Estimates, from a fitted model

For each compound: ML-estimated band-gap energy [eV]; ML-estimated volume per atom [Å^3]
Na2KAs0.01Sb0.99: 1.08, 29.4
Cu<sub>3</sub>MgNb<sub>2</sub>O<sub>9</sub>: 2.41, 11.50
Eu2Sn2H8Ru: 1.52, 13.52
BaC<sub>2</sub>(SO)<sub>2</sub>: 3.61, 18.52
GdP2: 0.79, 20.4
Cu3BiTe3: 0.39, 24.5
GaSb<sub>0.86</sub>As<sub>0.14</sub>: 0.64, 27.6
CsTm(SO<sub>4</sub>)<sub>2</sub> (P2<sub>1</sub>/m, no. 11): 7.64, 15.30
Ba<sub>3</sub>SnSc<sub>2</sub>Se<sub>8</sub>: 1.61, 28.3
RbGeSbS<sub>4</sub>: 2.39, 27.5
Cr<sub>2</sub>HBr<sub>4</sub>O<sub>3</sub>: 1.75, 19.26
Ca<sub>0.2</sub>Zn<sub>3</sub>Cd<sub>0.8</sub>O<sub>4</sub>: 2.91, 12.92
In<sub>0.02</sub>TePb<sub>0.98</sub>: 0.33, 33.2
ErSrO<sub>3</sub>: 4.54, 14.88
Sr5Bi3S8I2Cl: 1.64, 28.3
MgHfN<sub>2</sub> (P4/nmm, no. 129): 2.57, 11.12